1. K2HgGeS4 in I-42m: ML-HSE06 with spin-orbit coupling predicted band gap 2.92 eV
2. CaAl<sub>2</sub>/InAlP<sub>2</sub>(001) contact: ML-r2SCAN meta-GGA interface energy -0.25 J/m²